Values estimated by a neural network for possibly hypothetical materials.

We ran ML-r²SCAN with hybrid band edges on amorphous Be0.9Si0.1O1.1 in contact with 1L MoS2 (remark: a learned potential made the glass; this method failed a lab check) and found that its electron barrier height is 3.7 eV. When amorphous Be0.6Lu0.4O1.03N0.11 in contact with 1L WS2 is calculated with ML-r²SCAN with hybrid band edges (remark: a learned potential made the glass; this method failed a lab check), the electron barrier height is 3.0 eV. We ran ML-r²SCAN with hybrid band edges on amorphous Al0.8Er0.2O1.5 in contact with 1L WS2 (remark: a learned potential made the glass; this method failed a lab check; 4f levels left out) and found that its electron barrier height is 2.1 eV. We ran ML-r²SCAN with hybrid band edges on amorphous Zn0.6Y0.4O1.2 in contact with InAlAs2 (remark: a learned potential made the glass; this method failed a lab check) and found that its electron barrier height is 0.3 eV. We ran ML-r²SCAN with hybrid band edges on amorphous PTaO5 on GaN (remark: a learned potential made the glass; this method failed a lab check) and found that its electron barrier height is 2.1 eV. We ran ML-r²SCAN with hybrid band edges on amorphous Ti2Y2O7 in contact with 1L WSe2 (remark: a learned potential made the glass; this method failed a lab check) and found that its electron barrier height is 1.3 eV. We ran ML-r²SCAN with hybrid band edges on amorphous Zr0.8Si0.2O1.2 in contact with Si (remark: a learned potential made the glass; this method failed a lab check) and found that its electron barrier height is 1.3 eV. We ran ML-r²SCAN with hybrid band edges on amorphous Ga0.6Zr0.4O1.7 on In2AsP (remark: a learned potential made the glass; this method failed a lab check) and found that its electron barrier height is 1.9 eV.